Estimates, from a fitted model

For each compound: ML-estimated lattice part of the thermal conductivity [W/mK]; ML-estimated linear thermal expansivity [10⁻⁶/K]; ML-estimated Debye temperature [K]
TiSrSb [F$\bar{4}$3m, no. 216] = 3.45, 13.9, 232
Nb4SiSe4 = 3.84, 10.6, 292
ErNiP = 6.4, 11.6, 347
Tl$_{0.9212}$Pb$_{0.0188}$Bi$_3$Se$_3$ = 0.56, 16.5, 144
Sr$_5$GaAg$_8$Sb$_7$ = 0.67, 20.1, 201
GeBiTe$_3$ [R$\bar{3}$, no. 148] = 0.75, 14.8, 163
Re$_{2.97}$Si$_3$Mo$_{2.03}$ [I4/mcm, no. 140] = 7.6, 7.5, 345
Ga0.57Sb1.43Te3 = 0.55, 19.0, 170
BaZn2Bi2 = 1.54, 17.2, 182
Sr$_5$Al$_2$As$_6$ = 1.37, 13.9, 264
Ca5B2Se6 = 2.32, 14.6, 282
V$_3$FeSe$_6$ = 3.51, 13.7, 259